Predictions of a model fitted to DFT for real and hypothetical materials:

ML-r2SCAN meta-GGA run on melt-quenched amorphous SiLaAlOx (Si:La:Al = 46:28:26) (remark: a learned potential made the glass) finished: predicted gap with tail states = 4.4 eV
ML-r2SCAN+D3 run on melt-quenched amorphous Ga–Ge–Se (18 at.% Ga, 17 at.% Ge and 65 at.% Se) (remark: a learned potential made the glass) finished: predicted gap without tail states = 1.7 eV
ML-HSE06 hybrid DFT run on melt-quenched amorphous Si-Sr-Al-O-N (cation ratio Si:Sr:Al = 59:28:13, N/(N+O) = 0.16) (remark: a learned potential made the glass) finished: predicted gap with tail states = 4.5 eV
ML-r2SCAN meta-GGA run on amorphous Si64Ta32Ti4 oxynitride with 29% N (remark: a learned potential made the glass) finished: predicted gap with tail states = 2.4 eV
ML-r2SCAN meta-GGA run on melt-quenched amorphous aluminum gallium lanthanum oxide (Al0.53Ga0.37La0.1O1.5) (remark: a learned potential made the glass) finished: predicted gap with tail states = 3.7 eV
ML-HSE06 hybrid DFT run on melt-quenched amorphous Ga–Si–Te–S (9 at.% Ga, 11 at.% Si, 8 at.% Te and 72 at.% S) (remark: a learned potential made the glass) finished: predicted gap without tail states = 2.2 eV
ML-HSE06 hybrid DFT run on melt-quenched amorphous Si-La-Al-O-N (cation ratio Si:La:Al = 46:45:9, N/(N+O) = 0.12) (remark: a learned potential made the glass) finished: predicted gap with tail states = 4.8 eV
ML-r2SCAN meta-GGA run on melt-quenched amorphous AlSiLaOx (Al:Si:La = 51:33:16) (remark: a learned potential made the glass) finished: predicted gap with tail states = 4.3 eV
ML-r2SCAN+D3 run on melt-quenched amorphous Ge–As–Te–Se (29 at.% Ge, 22 at.% As, 9 at.% Te and 40 at.% Se) (remark: a learned potential made the glass) finished: predicted gap without tail states = 1.4 eV
ML-HSE06 hybrid DFT run on melt-quenched amorphous Zn-O-N (N/(N+O) = 0.27) (remark: a learned potential made the glass) finished: predicted gap with tail states = 2.7 eV
ML-r2SCAN+D3 run on melt-quenched amorphous Ge–As–Sb (67 at.% Ge, 24 at.% As and 9 at.% Sb) (remark: a learned potential made the glass) finished: predicted gap without tail states = 1.2 eV
ML-r2SCAN meta-GGA run on amorphous Si71Sc15Y14 oxynitride with 28% N (remark: a learned potential made the glass) finished: predicted gap with tail states = 3.4 eV